Properties predicted by machine learning for known or invented materials (not calculations)

According to ML-r2SCAN+rVV10 with HSE06 band edges, cubic Ir(100) on SiC(110) [F4̄3m] (remark: this method failed a lab check) has an electron barrier of 0.84 eV.
According to ML-r2SCAN+rVV10 with HSE06 band edges, CaF2-type NiSi₂(110) on orthorhombic PdP₂O₆(210) (remark: this method failed a lab check) has an electron barrier of 2.41 eV.
According to ML-r2SCAN+rVV10 with HSE06 band edges, tetragonal MoSi₂(001) on tetragonal Ba₂ZnN₂(110) (remark: this method failed a lab check) has an electron barrier of 0.02 eV.
At the ML-r2SCAN+rVV10 with HSE06 band edges level, orthorhombic Mo₂C(101) on monoclinic Nb₂O₅(001) (remark: this method failed a lab check) shows an electron barrier of 0.45 eV.
According to ML-r2SCAN+rVV10 with HSE06 band edges, tetragonal Ta₂Se(001) on hexagonal ZnO(112̄0) (remark: this method failed a lab check) has an electron barrier of 0.08 eV.
At the ML-r2SCAN+rVV10 with HSE06 band edges level, tetragonal MnPd(001) on tetragonal Cu₂CdSnS₄(001) (remark: this method failed a lab check) shows an electron barrier of 0.30 eV.
At the ML-r2SCAN+rVV10 with HSE06 band edges level, C2/c Ta6S(10-1) on R-3m Sb2Te3(0001) (remark: this method failed a lab check) shows an electron barrier of -0.01 eV.
According to ML-r2SCAN+rVV10 with HSE06 band edges, hexagonal MoP(101̄1) on tetragonal SrHBr(001) (remark: this method failed a lab check) has an electron barrier of 1.59 eV.
According to ML-r2SCAN+rVV10 with HSE06 band edges, I4/mmm In(001) on P-3m1 MgCl2(0001) (remark: this method failed a lab check) has an electron barrier of 1.83 eV.
According to ML-r2SCAN+rVV10 with HSE06 band edges, face-centered cubic Al(111) on tetragonal CuBSe₂(110) (remark: this method failed a lab check) has an electron barrier of 1.38 eV.
At the ML-r2SCAN+rVV10 with HSE06 band edges level, TaN(112̄0) [P6̄2m] on half-Heusler YPtSb(100) (remark: this method failed a lab check) shows an electron barrier of 0.79 eV.
According to ML-r2SCAN+rVV10 with HSE06 band edges, tetragonal YB₄(001) on t-HfO₂(001) (remark: this method failed a lab check) has an electron barrier of 1.62 eV.